A fitted model's guesses for possibly hypothetical materials (not simulated directly).

Calculations on VTc5Pt6 (Cmmm) with ML-r2SCAN yield an intraband plasma frequency of 4.84 eV.
With ML-r²SCAN+rVV10, we obtain for the orthorhombic AlPO4(001) surface (C2221) a surface energy γ of 1.43 J/m2.